Output of a DFT surrogate for possibly hypothetical materials (not calculations):

We ran ML-DFT-HSE06 on HfCuSi₃Ag₇Se₁₂ [No. 129] and found that its estimated band gap is 1.4 eV.

When Mg₃Y₂S₆ [No. 15] is calculated with ML-r2SCAN+rVV10, the mean electron mass is 0.6 electron masses.

When Y₂Zr₂V₂Si₃ [No. 129] is calculated with ML-DFT-r2SCAN, the plasma frequency is 2.2 eV.

When Ba2CeAg5S6 [C2/m] is calculated with ML-DFT-r2SCAN, the estimated band gap is 0.8 eV.

When CsLiPH₃SO₈ [No. 33] is calculated with ML-DFT-HSE06, the electronic permittivity is 2.2.

When Lu3Sn on amorphous SiO2 is calculated with ML-DFT-r2SCAN (remark: a learned potential made the glass; this method failed a lab check), the effective work function is 3.5 eV.

We ran ML-DFT-r2SCAN on Li₈Nb₅Te₁₄ [No. 11] and found that its energy of formation is -0.8 eV per atom.

We ran ML-DFT-r2SCAN on ScMn₄Co₄Ge₂Sb₂ [No. 123] and found that its bulk modulus is 112 GPa.